In place of calculations or measurements, all entries below give a machine-learned model's estimate of what the named method would yield. Some random noise has been added.

With ML-DFT-r2SCAN, the relaxed work of adhesion for rhodium (111) bonded to osmium dioxide (101) with 11.3 atoms/nm² of chlorine in between (remark: not checked against measurements) is 1.2 J/m^2.
With the ML-DFT-r2SCAN functional, the relaxed work of separation (cost per unit area of detaching the film, with the impurity on the more favourable face) for zinc (0001) on ditungsten carbide (101) with fluorine at an areal density of 8.2 nm^-2 where the two meet (remark: not checked against measurements) works out to 0.7 J/m^2.
If you need the relaxed separation work for the gold (001)/α-cristobalite-structured silica (101) boundary decorated with 10.6 atoms of magnesium per square nanometre (remark: this method failed a lab check: a work of adhesion's change between two substrates), ML-r2SCAN+rVV10 gives 0.6 J/m^2.
As for iridium (111) deposited over 3.0 atoms/nm² of boron on ruthenium diboride (110) (remark: not checked against measurements), the film-substrate work of separation (including relaxation, with the impurity remaining on the surface where it is more stable) with ML-DFT-r2SCAN comes out at 3.1 J/m^2.
The value we adopt for the ML-r2SCAN+rVV10 relaxed film-substrate work of separation of the yttrium (0001)/magnesium oxide (001) interface after the addition of nitrogen at a dose of 1.4e15 cm^-2 (remark: this method failed a lab check: a work of adhesion's change between two substrates) is 0.26 J/m^2.
In ML-r2SCAN+rVV10, the relaxed work of separation associated with silver (111) on TaN-ended ditantalum nitride (-12-11) with 8.8e14 fluorine atoms per square centimetre between them (remark: this method has passed no lab check, and failed one on pairs that react) is about 0.5 J/m^2.
System: lanthanum indate (001) covered first with sulfur at 0.14 monolayer coverage and then with platinum (111) (remark: not checked against measurements); functional: ML-DFT-r2SCAN; relaxed separation work: 0.7 J/m^2.
System: molybdenum (110)/lanthanum aluminate (10-14) with 11.1 atoms of nitrogen per square nanometre between film and substrate (remark: this method failed a lab check: a work of adhesion's change between two substrates); functional: ML-r2SCAN+rVV10; impurity-modified work of separation: 1.64 J/m^2.
Within ML-r2SCAN+rVV10, the work of separation after relaxation for platinum (111) in contact with Pt-ended PtCoO<sub>2</sub> (0001) across an interface containing nitrogen impurities at 6.3e14 cm⁻² (remark: this method has passed no lab check, and failed one on pairs that react) comes to 2.9 J/m^2.
Turning to copper (001) on ruthenium diboride (110) with fluorine at an areal density of 3.4 nm^-2 where the two meet (remark: not checked against measurements), the ML-DFT-r2SCAN separation energy per unit area (after relaxation, impurity kept on the side that minimizes the energy) amounts to about 1.7 J/m^2.
Applied to ruthenium (0001) on tantalum pentoxide (100) with 12.5 chlorine atoms per square nanometre between them (remark: not checked against measurements), ML-DFT-r2SCAN gives the film-substrate work of separation (including relaxation, with the impurity remaining on the surface where it is more stable) as 0.23 J/m^2.
Evaluating the relaxed film-substrate work of separation for an overlayer of barium (110) on molybdenum monocarbide (10-10) with sulfur at a coverage of 1.83 ML at the buried interface (remark: this method has passed no lab check, and failed one on pairs that react) with ML-r2SCAN+rVV10 gives 0.23 J/m^2.
